Machine-learning estimates, not calculations

Q: What does surrogate r2SCAN give for interstitial Mg in the +2 charge state in ZrO2 in P42/nmc (tetragonal)?
A: The migration energy is 2.06 eV.

Task: estimate the estimated HSE06 result for Ba in interstitial configuration in charge state +2 in crystalline InGaZnO4, with Ga and Zn ordered in rows.
Answer: kinetic barrier to long-range diffusion 1.32 eV

Q: What does ML-r2SCAN give for Sb_i with charge 0 in BAs in F-43m (zinc-blende)?
A: The migration barrier is 1.36 eV.

Q: What does surrogate HSE06 give for interstitial vanadium diffusion in cubic copper(I) oxide in Pn-3m (cuprite, charge state +1)?
A: The migration barrier is 0.88 eV.

Q: What does ML-estimated HSE06 give for vacancy-mediated zirconium diffusion in GaSb in F-43m (zinc-blende, on Ga's site, paired with a vacancy of Ga, charge +4)?
A: The migration barrier is 2.01 eV.

Q: What does surrogate r2SCAN give for the +2 state of Hf in interstitial configuration in rhombohedral LaAlO3?
A: The migration energy is 1.75 eV.

Task: estimate the surrogate r2SCAN result for La on interstitial sites in the +1 charge state in Si3N4 in P63/m (β-phase).
Answer: migration barrier 0.5 eV

Q: What does ML-HSE06 give for the +5 state of interstitially diffusing P in bixbyite Y2O3?
A: The kinetic barrier to long-range diffusion is 2.71 eV.